Estimated by a model fitted to DFT

- P21/m Pt6Si5(001) on P63/mmc Re(0001): ML-estimated r2SCAN+rVV10 work of separation 4.38 J/m²
- hexagonal WC(10-11)/monoclinic ZnSiO3(100) junction: ML-estimated r2SCAN+rVV10 (remark: this method failed a lab check: work of separation) work of separation 2.13 J/m²
- trigonal Te(10-10)/rhombohedral Ba2BiSbO6(11-20) junction: ML-estimated r2SCAN+rVV10 work of separation 0.35 J/m²
- P6/mmm ScB2(10-11) on R3m RbIO3(11-20): ML-estimated r2SCAN+rVV10 (remark: this method failed a lab check: work of separation) work of separation 3.61 J/m²
- hexagonal NiSb(10-11)/fluorite-type NiSi2(111) junction: ML-estimated r2SCAN+rVV10 work of separation 2.34 J/m²
- Fd-3m LiGa(111) on P63/mmc NiSb(10-10): ML-estimated r2SCAN+rVV10 work of separation 1.41 J/m²
- P-3m1 Co2AlSi2(11-20) on F-43m CuCl(110): ML-estimated r2SCAN+rVV10 (remark: this method failed a lab check: work of separation) work of separation 1.11 J/m²
- orthorhombic PbZrO3(001)/tetragonal BaCu2O2(001) junction: ML-estimated r2SCAN+rVV10 work of separation 2.35 J/m²